Formula & Theory & Valence band offset ΔE$_{v}$ (positive if lower in ZnSnAs$_{2}$) [eV] \\
\hline
I41/amd HfSiO4(110) on I-42d ZnSnAs2(110) & ML-r2SCAN+rVV10 with HSE06 band edges & -4.2 \\